Cs₂ThCl₆ [P2₁/c, monoclinic] by ML-HSE06 -> estimated electronic band gap 6.4 eV
CaCu₂HfSe₄ [I222, orthorhombic] by ML-HSE06 -> estimated electronic band gap 1.7 eV
ScTa6GaO18 [R3] by ML-G0W0 with spin-orbit coupling -> estimated electronic band gap 5.2 eV
Cs₂K₂Ba₂Ac₂S₇ [C2/c, monoclinic] by ML-HSE06 with spin-orbit coupling -> estimated electronic band gap 3.3 eV
KCdInSe3 [Cc] by ML-HSE06 -> estimated electronic band gap 2.1 eV
Ca2SbZn2Al2O8(AsO4) [I41/acd] by ML-HSE06 -> estimated electronic band gap 4.4 eV
C₂₁H₂₁OBi [R3, rhombohedral] by ML-HSE06 -> estimated electronic band gap 4.3 eV
CaCo₃(V₂O₇)₂ [P2₁/c, monoclinic] by ML-HSE06 -> estimated electronic band gap 3.3 eV
MnCo₆CuSe₃Cl₆O₁₁ [P1̄, triclinic] by ML-HSE06 -> estimated electronic band gap 2.1 eV
Sr₃Cu₂Ga₂ [C2/m, monoclinic] by ML-HSE06 -> estimated electronic band gap 0.0 eV
MgSrMnZn₂As₂O₂ [Amm2, orthorhombic] by ML-HSE06 -> estimated electronic band gap 1.1 eV
Mg₃TiN₃ [Cmcm, orthorhombic] by ML-HSE06 -> estimated electronic band gap 0.7 eV
Ba6Mo3O12(SeO6) [R3] by ML-HSE06 -> estimated electronic band gap 4.6 eV
LiY₃LuAg₂F₁₅ [Pm, monoclinic] by ML-HSE06 -> estimated electronic band gap 5.1 eV
Cs₂Na₄Zn₂O₅ [C2, monoclinic] by ML-GW (G0W0 from r²SCAN) -> estimated electronic band gap 3.8 eV
Zr₂Fe₄As₂Pd₆O₂₇ [P6₃/m, hexagonal] by ML-HSE06 -> estimated electronic band gap 2.6 eV
La₅AsS₅ [C2/m, monoclinic] by ML-HSE06 -> estimated electronic band gap 0.0 eV
C4H6O2N2 [P21/c] by ML-HSE06 -> estimated electronic band gap 5.5 eV
Rb₄Cd₂WO₂F₁₀ [Pm, monoclinic] by ML-HSE06 -> estimated electronic band gap 4.8 eV
As(O₂)Cl [C222₁, orthorhombic] by ML-HSE06 -> estimated electronic band gap 4.5 eV
Sr₅Ga₂Sb [Pn3̄m, cubic] by ML-HSE06 -> estimated electronic band gap 0.0 eV
RhSi₃P₂ [P1, triclinic] by ML-HSEsol -> estimated electronic band gap 0.9 eV
CuTiS₂ [R3m, rhombohedral] by ML-HSE06 -> estimated electronic band gap 0.4 eV
NiCrAsO6 [P42nm] by ML-HSE06 -> estimated electronic band gap 0.8 eV
Sc16Ge2Te9Pt2Se6 [P2/m] by ML-HSE06 -> estimated electronic band gap 0.0 eV
Ho2SeS2 [Immm] by ML-HSE06 (remark: 4f levels left out) -> estimated electronic band gap 2.8 eV
weberite-type Nd₃NbO₇ [Cmcm, orthorhombic] by ML-HSE06 (remark: 4f levels left out) -> estimated electronic band gap 4.3 eV
ZrCr₂O₈ [P3̄m1, trigonal] by ML-DD-r²SCANH with spin-orbit coupling -> estimated electronic band gap 4.3 eV
C20H13NS2 [P21] by ML-HSE06 -> estimated electronic band gap 2.9 eV
Mg₂(NH₂)Br₃ [C2, monoclinic] by ML-HSE06 -> estimated electronic band gap 5.3 eV
Rb₂MnCl₄H₂ [I4/mmm, tetragonal] by ML-HSE06 -> estimated electronic band gap 4.9 eV
ZnIn₂SiN₄ [P4̄2m, tetragonal] by ML-HSE06 -> estimated electronic band gap 1.8 eV